Estimates, from a fitted model

The ML-estimated volume per atom V₀ of Cd2H5Si2S2N5O8 equals 11.9 Å³ per atom.